Crystal & Functional & Remark & Static dielectric constant ε0 \\
\hline
a-Y0.71Nb0.2Si0.09O1.745 & ML-DFT (r2SCAN) & a learned potential made the glass & 18.9 \\
a-Hf0.44Pb0.23Ti0.17Zr0.16O1.77 & ML-DFT (r2SCAN) & a learned potential made the glass & 21.9 \\